Output of a DFT surrogate for materials that may not exist (not simulated directly)

Calculations on the RuAl(110)/CuAlO2(01−12) interface with ML-r²SCAN+rVV10 (remark: this method failed a lab check) yield an interfacial work of separation of 1.6 J/m2.